A fitted model's guesses for possibly hypothetical materials (not calculations)

At the ML-r²SCAN level, the B$_{3}$GaN$_{8}$O$_{12}$Y$_{12}$ (10-10) surface (P-6m2) shows an ionization energy of 4.39 eV.